Values estimated by a neural network for known or invented materials.

[ML-r2SCAN+rVV10 with HSE06 band edges] Ce2H4Se [R-3m], point defect Se_H (remark: further charges may be stable): ε(-/0) − Ev = 1.62 eV
[ML-r2SCAN+rVV10] CuAl2Sn2P5 [C2]: valence-band hole effective mass = 0.52 m₀